Estimated by a model fitted to DFT

monoclinic HfO2, Ta on Hf's site next to interstitial Co by ML-estimated HSE06 => energy gain upon Ta_Hf(+1) + Co_i(+3) → Ta_Hf–Co_i(+4) -0.56 eV
4H-SiC (space group P63mc), Co on the C site next to an O_C substitution by surrogate HSE06 => binding energy at E_F = mid-gap 1.31 eV